a RuAl contact to InGaP₂(001) was studied in ML-r2SCAN with HSE06 band edges (remark: this method failed a lab check), where its n-type barrier height equals 0.86 eV.
Within ML-r2SCAN with HSE06 band edges, a RuSb contact to Si(111), with segregated Sr (remark: this method failed a lab check) is found to have an n-type barrier height of 0.44 eV.